Machine-learning estimates, not calculations

We ran ML-HSE06 on a complex of boron at the silicon position and palladium at the silicon position in 4H-SiC [P63mc] and found that its binding energy (positive if they attract) (B_Si(-1) + Pd_Si(-1) → B_Si–Pd_Si(-2)) is -0.24 eV.
We ran estimated HSE06 on a complex of indium at the hafnium position and indium at the hafnium position in orthorhombic HfO2 [Pca21] and found that its binding energy (positive if they attract) (between neutral defects) is 0.82 eV.